Neural-network predictions:

With ML-r2SCAN with HSE06 band edges, we obtain for N on O's site in Y2O3 (C2/m) (remark: further charges may be stable) an acceptor ionization energy (0/−) of 2.02 eV.

With ML-r2SCAN with HSE06 band edges, we obtain for N on O's site in Al2Mo3O12 (Pbcn) (remark: further charges may be stable) an acceptor ionization energy (0/−) of 2.49 eV.

With ML-HSE06, we obtain for a vacancy on the F sublattice in Rb2LiSc3F12 (R-3m) (remark: further charges may be stable) an acceptor ionization energy (0/−) of 8.22 eV.

Calculations on N on Se's site in ScSbSe3 (R3m) with ML-r2SCAN+rVV10 with HSE06 band edges (remark: further charges may be stable) yield an acceptor ionization energy (0/−) of 0.00 eV.

With ML-r2SCAN with HSE06 band edges, we obtain for Li on the Mg site in Ca2MgO3 (P-3m1) (remark: further charges may be stable) an acceptor ionization energy (0/−) of 0.97 eV.

Calculations on S vacancy in RbNaScAsS8 (P4/nbm) with ML-r2SCAN+rVV10 with HSE06 band edges (remark: further charges may be stable) yield an acceptor ionization energy (0/−) of 2.21 eV.

With ML-HSE06, we obtain for C on the P site in RhPTe (Pbca) (remark: further charges may be stable) an acceptor ionization energy (0/−) of 0.14 eV.

With ML-HSE06, we obtain for N on the O site in Ag2PO3F (C2/c) (remark: further charges may be stable) an acceptor ionization energy (0/−) of 1.32 eV.

With ML-DD-RSH-CAM, we obtain for S on P's site in NaInSn2P4 (I-4) (remark: further charges may be stable) an acceptor ionization energy (0/−) of 1.33 eV.

Calculations on Al on the Ge site in GeSi15S32 (I-4) with ML-r2SCAN+rVV10 with HSE06 band edges (remark: further charges may be stable) yield an acceptor ionization energy (0/−) of 1.03 eV.

With ML-HSE06, we obtain for interstitial H in AlAs (F-43m) (remark: further charges may be stable) an acceptor ionization energy (0/−) of 1.18 eV.

Calculations on V on Sb's site in Sr4Sb2O (I4/mmm) with ML-r2SCAN+rVV10 with HSE06 band edges (remark: further charges may be stable) yield an acceptor ionization energy (0/−) of 1.07 eV.